Surrogate-model predictions

1. cubic ZnS, barium on the zinc site next to calcium in place of one zinc atom: estimated HSE06 (remark: shallow levels aren't counted) +1/0 thermodynamic level (from VBM) 0.02 eV
2. monoclinic HfO2, tantalum replacing a hafnium atom beside a scandium atom occupying a hafnium site: ML-HSE06 binding energy for all-neutral constituents 4.29 eV
3. 4H-SiC (P63mc), Ag at a site normally held by C and a vacant Si site on neighbouring sites: ML-estimated HSE06 stabilization energy of the pair in Ag_C(+2) + v_Si(0) → Ag_C–v_Si(+2) 5.08 eV
4. zinc-blende GaAs (F-43m), Sb on Ga's site next to interstitial Cl: surrogate HSE06 fixed-charge binding energy (q = +3) -0.54 eV
5. zinc-blende SiGe (F-43m), Re on Ge's site next to interstitial K, an ordered alloy: estimated HSE06 fixed-charge binding energy (q = +1) 0.34 eV
6. wurtzite GaN, one Sc atom in place of a host Ga atom paired with substitutional Zr on the Ga site at nearest-neighbour distance: ML-estimated HSE06 binding energy for E_F pinned at the valence band's top 0.09 eV
7. alpha-Al2O3 (R-3c), zirconium in place of one aluminum atom beside substitutional tantalum on the aluminum sublattice: ML-HSE06 reaction energy gain for Ta_Al(0) + Zr_Al(+1) → Ta_Al–Zr_Al(+1) 1.17 eV
8. SiO2, As atom at an interstitial site, q = 0, α-quartz: estimated r2SCAN energy barrier for diffusion (excluding formation) 0.76 eV
9. monoclinic ZrO2, Ba on the Zr sublattice and substitutional Ta on the Zr site on neighbouring sites: estimated HSE06 stabilization energy of the pair in Ba_Zr(-2) + Ta_Zr(0) → Ba_Zr–Ta_Zr(-2) 0.17 eV
10. β-Ga2O3, Sr_Ga substitution beside Al in place of one Ga atom: estimated HSE06 (remark: shallow levels aren't counted) transition level above valence band (+1/0) 0.62 eV
11. cubic diamond (C), substitutional Si adjacent to substitutional vanadium: ML-predicted HSE06 binding energy E_b (p-type limit, E_F = E_v, positive = bound) -1.13 eV
12. CuAu-I ordered InGaAs2, B on In's site next to P on Ga's site, an ordered alloy: surrogate HSE06 (remark: shallow levels aren't counted) ε(+2/+1) above the valence band maximum 0.42 eV
13. MgO, Ar on interstitial sites, q = -2, rock-salt: surrogate HSE06 hopping barrier for long-range diffusion 1.33 eV
14. β-Si3N4, C_i-O_i complex: estimated HSE06 (remark: shallow levels aren't counted) distance of the +1/0 level below the conduction band 4.61 eV
15. SnO2, mobile interstitial W in charge state +2, rutile: ML-HSE06 energy barrier for diffusion (excluding formation) 1.49 eV
16. c-In2O3, defect pair of Zr replacing In and interstitial vanadium: surrogate DFT-HSE06 binding energy (positive if they attract) (Zr_In(+1) + vanadium_i(+1) + e⁻ → Zr_In–vanadium_i(+1)) -0.32 eV
17. diamond cubic Si, nearest-neighbor pair of a Mn interstitial and a F_i interstitial: surrogate HSE06 energy gain upon F_i(+1) + Mn_i(0) → F_i–Mn_i(+1) 1.26 eV
18. HfZrO4 (Pc), aluminum at a hafnium site paired with a nitrogen atom at an interstitial site, an ordered alloy: estimated HSE06 pair binding energy for a Fermi level at the host's own trapped hole's level 2.2 eV
19. wurtzite AlN, In substituting for Al and the N vacancy on neighbouring sites: estimated HSE06 binding energy with the Fermi level at mid-gap 0.83 eV
20. tetragonal SrTiO3, nearest-neighbor pair of interstitial hydrogen and copper replacing a titanium atom: ML-predicted HSE06 binding energy of the +1 complex 0.36 eV
21. cuprite Cu2O, I on O's site next to S on O's site: ML-HSE06 (remark: shallow levels aren't counted) +1/-1 thermodynamic level below the CBM 0.61 eV
22. hafnon, HfSiO4, +1 state of Zn_int: ML-estimated r2SCAN energy barrier for diffusion (excluding formation) 0.17 eV
23. GeO2, +2 state of Te_int, rutile: ML-predicted r2SCAN migration energy 1.33 eV
24. wurtzite ZnO, complex of In at a Zn site and Ta at a Zn site: surrogate HSE06 energy released by the reaction In_Zn(+1) + Ta_Zn(+2) → In_Zn–Ta_Zn(+3) -0.86 eV
25. 2H-MoS2, 1NN complex of Ga on the S sublattice with Si on the Mo sublattice: ML-predicted HSE06 binding energy associated with Ga_S(+1) + Si_Mo(0) → Ga_S–Si_Mo(+1) 1.06 eV
26. bromellite (BeO), Si_Be-Cr_i pair: estimated HSE06 (remark: shallow levels aren't counted) CBM-referenced depth of ε(-2/-3) 0.47 eV
27. Al1 As1, vanadium interstitial migration, 3+ charge state: ML-estimated r2SCAN migration barrier 1.44 eV
28. germanium, +2 state of the Nb_Ge–V_Ge complex: ML-HSE06 hopping barrier for long-range diffusion 1.47 eV
29. anatase TiO2 (I41/amd), Ge at a site normally held by Ti adjacent to interstitial Cl: ML-predicted HSE06 binding energy of the complex formed via Ge_Ti(0) + Cl_i(+1) + h⁺ → Ge_Ti–Cl_i(+2) 0.23 eV
30. cubic BN, complex of substitutional C on the B sublattice and a Mo_B substitution: estimated HSE06 (remark: shallow levels aren't counted) CBM-referenced depth of ε(+4/+3) 5.54 eV
31. hexagonal La2O3 (P-3m1), Ca-on-La substitution directly beside Zn on the La sublattice: ML-predicted HSE06 binding energy (positive if they attract) (Ca_La(-1) + Zn_La(0) → Ca_La–Zn_La(-1)) 0.2 eV
32. cubic Y2O3 (Ia-3), Ba_Y substitutional defect and Ti occupying one Y site on neighbouring sites: ML-HSE06 (remark: shallow levels aren't counted) ε(0/-1) above the valence band maximum 4.1 eV